Rough figures, taken from calculations and perturbed at random.

If approximate r²SCAN is used for Mg in place of Ga or In at the interface of In0.5Ga0.5P on GaAs(001) (1.56×10¹⁴ per cm²), the resulting segregation energy (from the interior of GaAs) is about -0.2 eV.
Modelling the Be-Mg pair (Be(C)–Mg(C)) in carbon (C) (No. 227) with approximate r²SCAN, one finds that the transition level above valence band (-1/-2) is 2.63 eV.
Estimated segregation energy (from the interior of Si) for O as an interstitial at the interface of Si0.5Ge0.5 on Si(001) (1.69×10¹⁴ per cm²) (remark: the alloy is an ordered stand-in) (approximate r²SCAN): about -0.1 eV.
The approximate HSE metastable transition level below conduction band (+1/0) for the F-Y pair (F(O)–Y(Sn)) in α-stannous oxide (No. 129) (remark: F_O–Y_Sn(0) has rearranged away from the named sites) is about 0.22 eV.
Within the approximate HSE approximation, the binding energy (positive if they attract) (between neutral defects) for Al on Zn's site next to F on O's site in wurtzite ZnO (P63mc) takes the value about -0.7 eV.
Estimated conduction offset (film less substrate) for Imm2 SrSi6N8(010) on P42/mmc PtS(112) (approximate r²SCAN+rVV10 with HSE06 band edges): about 1.84 eV.
The approximate r²SCAN+rVV10 functional places the work of separation for rhombohedral Al2O3(01-12)/zircon-type TaBO4(110) at 0.36 J/m².
The approximate HSE prediction for the binding energy (positive if they attract) (between neutral defects) of Si on In's site next to Zn on In's site in zinc-blende InP (F-43m) is 1.79 eV.
In the case of Al migration by the vacancy mechanism in NiSi (Pnma, orthorhombic, on Ni's site, paired with a vacancy of Ni), the top of the highest hop in which the guest moves from approximate r²SCAN is 1.25 eV.
Within approximate PBE0, the transition level above valence band (+2/+1) for the N-Ta pair (N(O)–Ta(Hf)) in ferroelectric orthorhombic hafnia comes to 1.11 eV.
The short answer is that the approximate r²SCAN unrelaxed work of separation for the Pb3Bi/a-ZrO2 interface (remark: a learned potential made the glass) is about 0.13 J/m².
Approximate r²SCAN puts the solute-vacancy binding energy (positive if they attract) for Au migration by the vacancy mechanism in W (Im-3m, bcc, on W's site, paired with a vacancy of W) at about 0.91 eV.
We consider the B-vacancy pair (B(Si)–V(Si)) in 4H-silicon carbide (remark: B_Si–v_Si(-4) may not be converged; B_Si–v_Si can rearrange into a lower defect), for which the approximate HSE transition level below conduction band (-3/-4) is about 0.24 eV.
The predicted migration barrier (in all three dimensions) for migration of the Sc(B)–V(B) pair in zinc-blende boron nitride (q=-3), using approximate HSE, is 4.53 eV.
Applied to B interstitial migration in α-quartz silicon dioxide (q=-1) (remark: The r2SCAN search in the smaller supercell gave a path whose top lies 0.4 eV above this path's highest saddle in that same cell), approximate r²SCAN gives the migration barrier (in all three dimensions) as 2.3 eV.
